Estimated by a model fitted to DFT

When the As–Ni complex (As_O–Ni_i) in monoclinic hafnium oxide is calculated with ML-estimated HSE06 (remark: shallow levels aren't counted), the E(-/2-) - E_VBM is 5.55 eV.